{"compound": "La4Ga2Fe3Co3O18", "space_group": "Cm", "method": "ML-r²SCAN+U", "hole mass [m_e]": 1.9}
{"compound": "GeV2O4F2", "space_group": "Pnma", "method": "ML-r²SCAN+U", "hole mass [m_e]": 12}
{"compound": "Ba2MnSe2F2", "space_group": "Pnma", "method": "ML-r²SCAN", "hole mass [m_e]": 4}
{"compound": "KLuMnWO6", "space_group": "P1", "method": "ML-r²SCAN+U", "hole mass [m_e]": 13}
{"compound": "NaY(NH2)4", "space_group": "Cc", "method": "ML-r²SCAN", "hole mass [m_e]": 6}
{"compound": "RbSeO3F", "space_group": "P-3m1", "method": "ML-r²SCAN", "hole mass [m_e]": 9}
{"compound": "C8H7PS", "space_group": "P2_1", "method": "ML-r²SCAN+rVV10", "hole mass [m_e]": 6}
{"compound": "Na3Li3InGaAs4", "space_group": "P-3m1", "method": "ML-r²SCAN+rVV10", "hole mass [m_e]": 0.5}
{"compound": "Bi2NiO6", "space_group": "Pnnm", "method": "ML-r²SCAN", "hole mass [m_e]": 5}
{"compound": "InTa(PO4)2", "space_group": "C2/m", "method": "ML-r²SCAN", "hole mass [m_e]": 5}
{"compound": "KLi2InCl6", "space_group": "R3", "method": "ML-r²SCAN", "hole mass [m_e]": 10}
{"compound": "Rb6MnP3Pd3S5", "space_group": "P1", "method": "ML-r²SCAN+rVV10", "hole mass [m_e]": 5}
{"compound": "RbPt2IrSe6", "space_group": "C2/m", "method": "ML-r²SCAN+rVV10", "hole mass [m_e]": 1.2}
{"compound": "Cs2FrAs2Br9", "space_group": "P-3m1", "method": "ML-r²SCAN+rVV10", "hole mass [m_e]": 1.1}
{"compound": "Th2TeSe3", "space_group": "Pmn2_1", "method": "ML-r²SCAN+rVV10", "hole mass [m_e]": 0.5}
{"compound": "Y3Sc5O12", "space_group": "Ia-3d", "method": "ML-r²SCAN", "hole mass [m_e]": 3}
{"compound": "KAgZrF6", "space_group": "P312", "method": "ML-r²SCAN", "hole mass [m_e]": 42}
{"compound": "Sm2Hf3H12Br6", "space_group": "P2/c", "method": "ML-r²SCAN+rVV10", "hole mass [m_e]": 0.9}
{"compound": "CaAlB2O5(OH)", "space_group": "Pna2_1", "method": "ML-r²SCAN, averaged at 300 K, over all directions", "mean hole mass [mₑ]": 10}
{"compound": "Ba4GeP4", "space_group": "P42/nmc", "method": "ML-r²SCAN+rVV10", "hole mass [m_e]": 0.9}
{"compound": "GeSrFeH6", "space_group": "F-43m", "method": "ML-r²SCAN", "hole mass [m_e]": 12}
{"compound": "Rb2LiBS3", "space_group": "C2", "method": "ML-r²SCAN+rVV10", "hole mass [m_e]": 2.9}
{"compound": "AgFe(SO4)2", "space_group": "C2/m", "method": "ML-r²SCAN+U", "hole mass [m_e]": 6}
{"compound": "Sr3CaCu4O8", "space_group": "Pmmm", "method": "ML-r²SCAN", "hole mass [m_e]": 0.6}